ML estimates for real and hypothetical materials (not calculations)

[ML-DFT-r2SCAN] Mg2CoMn in P4/mmm, #123, Co_Mn–Mn_Co double antisite, charge: 0: close anti-site pair energy = 0.24 eV